Values estimated by a neural network for materials that may not exist:

NaBaCuF₆ (P312, no. 149) by ML-r2SCAN → Fröhlich polaron coupling constant for holes 16.9
Ba9Si3Sb2Te4Se14 (Cc) by ML-r2SCAN+rVV10 and r2SCAN → Fröhlich polaron coupling constant for holes 4.0
LaMgGa₃ (Cmcm, no. 63) by ML-r2SCAN → Debye characteristic temperature 333 K
Sr₃CrN₃ (Cmcm, no. 63) by ML-r2SCAN → 44 component of the elastic stiffness tensor in Voigt notation 38.8 GPa
WMo₃Te₂Se₂O₄ (P1, no. 1) by ML-r2SCAN+rVV10 → imaginary part of the interband dielectric function at 1.5 eV 5.25
LaBaSbO (P4/nmm, no. 129) by ML-HSE06 → predicted E_g (with SOC) 0.36 eV
R-3m Sb2Te3(0001) on Fm-3m MgSe(100) by ML-r2SCAN+rVV10 → interfacial dipole -0.09 eV
monoclinic NbAs₂(201̄) deposited on monoclinic ZnSiO₃(010) by ML-r2SCAN+rVV10 with HSE06 band edges (remark: this method failed a lab check) → barrier height Φ_Bp 3.67 eV
Nd₄AgBiS₈ (R3m, no. 160) by ML-r2SCAN+rVV10 and r2SCAN → maximum longitudinal piezoelectric voltage coefficient 57 mV m/N
K3PtHRe2O6Cl2 (Cmc21) by ML-r2SCAN → electron effective mass along [001] 3.5 mₑ
BaReTeSe₃ (Pm, no. 6) by ML-r2SCAN+rVV10 shifted to the HSE06 gap → n(0) 3.18
Ba5Sr5In2Ga10 (Cmce) by ML-r2SCAN → density of states at the Fermi energy 0.438 per eV per atom